Estimates for ideal, clean interfaces

crystal & functional & remark & work of separation [J/m²] \\
\hline
RuB2 (110) [Pmmn]/Be (10-10) [P63/mmc] interface & surrogate r2SCAN+rVV10 & - & 3.73 \\
YCu5 (11-21) [P6/mmm]/NdSb (100) [Fm-3m] interface & surrogate r2SCAN+rVV10 & - & 1.87 \\
P63mc GaN(11-20) on I41/a SrZnF4(001) & surrogate r2SCAN+rVV10 & - & 1.83 \\
Nb3B4 (101) [Immm]/Sr2SnS4 (010) [Ama2] interface & surrogate r2SCAN+rVV10 & this method failed a lab check: work of separation & 2.15 \\